# Values estimated by a neural network for possibly hypothetical materials

ML-r2SCAN run on Ba3Al4O9 [P-1, No. 2] finished: optical permittivity ε_opt = 2.9
ML-HSE06 run on K6Ba2SrTe6 [R-3, No. 148] finished: optical permittivity ε_opt = 4.1
ML-r2SCAN run on Ba3O2Br2 [Pnma, No. 62] finished: ε_elec from r2SCAN = 3.4
ML-r²SCANh run on Zn3PtO5 [P-1, No. 2] finished: optical permittivity ε_opt = 4.9
ML-HSE06 run on YAmFe2O6 [Pnma, No. 62] finished: optical permittivity ε_opt = 5.2
ML-r2SCAN run on Ca2Mn(PO4)2 [Pmc2_1, No. 26] finished: optical permittivity ε_opt = 2.8
ML-HSE06 run on Mg3Cu3(PO4)4 [P2_1/c, No. 14] finished: optical permittivity ε_opt = 2.9
ML-r²SCAN and r²SCAN+rVV10 run on Cs3LaBr6 [P42/m] finished: optical permittivity ε_opt = 2.8
ML-r²SCAN+U and HSE06 run on FeF2 [P321, No. 150] finished: optical permittivity ε_opt = 2.4
ML-HSE06 run on AlIrS [Pmn2_1, No. 31] finished: optical permittivity ε_opt = 14
ML-HSE06 run on Sc2(SN2)3 [C2/m] finished: optical permittivity ε_opt = 5.9
ML-r2SCAN run on Sr2Y2O5 [Pbam, No. 55] finished: optical permittivity ε_opt = 3.7